Calculated results with some random noise added

approximate HSE06 predicts that interstitial C as a nearest neighbour of Sn occupying one Si site in Si-I has a binding energy of the pair in charge state +1 of 0.55 eV.
approximate HSE06 gives the nearest-neighbour pair of the As_Ge substitutional defect and one As atom in place of a host Ge atom in rutile GeO2 a binding energy for As_Ge(+1) + As_Ge(+1) → As_Ge–As_Ge(+2) of -0.11 eV.
approximate r2SCAN predicts that La on interstitial sites, q = +3 in C [Fd-3m] (diamond-cubic) (remark: In r2SCAN, with 2 unpaired electrons, a form that isn't compact lies up to 1.6 eV below the one that the barrier counts from) has an energy barrier for diffusion (excluding formation) (in all three dimensions) of 3.27 eV.
approximate HSE06 predicts that the nearest-neighbour pair of interstitial H and H at an interstitial site in CaF2 [Fm-3m] has a binding energy (positive if they attract) (H_i(-1) + H_i(+1) → H_i–H_i(0)) of 3.55 eV.
approximate r2SCAN gives Sn(i) with charge +4 in La2O3 [P-3m1] (hexagonal) a rate-limiting migration barrier (within the (0 0 1) plane) of 1.57 eV.
approximate HSE06 gives N on O's site next to Y on Hf's site in ferroelectric orthorhombic HfO2 an energy gain upon N_O(-1) + Y_Hf(-1) → N_O–Y_Hf(-2) of -0.32 eV.
approximate HSE06 predicts that the 1NN complex of substitutional C on the N site with C occupying one B site in h-BN [P63/mmc] has a binding energy associated with C_B(+1) + C_N(0) → C_B–C_N(+1) of 0.82 eV.
approximate HSE06 predicts that a vacancy of O next to interstitial H in anatase TiO2 [I41/amd] has a fixed-charge binding energy (q = +3) of -0.19 eV.
approximate HSE06 predicts that a Ti atom occupying a Mo site beside P replacing a S atom in 2H-MoS2 has an energy of the -1/-2 transition below the conduction band bottom of 0.69 eV.
approximate HSE06 predicts that S in interstitial configuration, q = -2 in Hf0.5Zr0.5O2 in hafnia's polar orthorhombic form, with Hf and Zr in alternate (001) planes (remark: In r2SCAN a form with the displaced host atom further from the guest, or the host further rearranged, lies up to 0.2 eV below the lowest compact form) has a migration enthalpy (within the (0 1 0) plane) of 1.34 eV.
approximate HSE06 predicts that Si at a Sc site paired with a Zr_Sc substitution in cubic Sc2O3 [Ia-3] has a binding energy (positive if they attract) (Si_Sc(+1) + Zr_Sc(0) → Si_Sc–Zr_Sc(+1)) of -0.01 eV.
approximate HSE06 predicts that Al(i) in charge state +1 in YF3 [Pnma] (orthorhombic) has an energy barrier for diffusion (excluding formation) (along [0 1 0]) of 0.58 eV.